Surrogate-model predictions

Calculations on a complex of copper on the zirconium site and a germanium atom occupying a zirconium site in monoclinic ZrO2 (P21/c) with ML-HSE06 (remark: shallow levels aren't counted) yield a transition level above valence band (-3/-5) of 4.22 eV.
Calculations on a complex of Ag replacing a Si atom and an extra, interstitial Ni atom in zinc-blende SiGe (F-43m) (an ordered alloy) with ML-predicted HSE06 yield a binding energy for Ag_Si(0) + Ni_i(+1) → Ag_Si–Ni_i(+1) of 0.57 eV.
Calculations on interstitial Mn paired with one As atom in place of a host Si atom at nearest-neighbour distance in silicon with ML-predicted HSE06 yield a binding energy (positive if they attract) (As_Si(+1) + Mn_i(+1) → As_Si–Mn_i(+2)) of -0.3 eV.
Calculations on the Fe_In-Si_Zn complex in crystalline InGaZnO4, with Ga and Zn ordered in rows with ML-estimated HSE06 yield an energy lowering upon pairing, Fe_In(0) + Si_Zn(+2) → Fe_In–Si_Zn(+2) of 0.01 eV.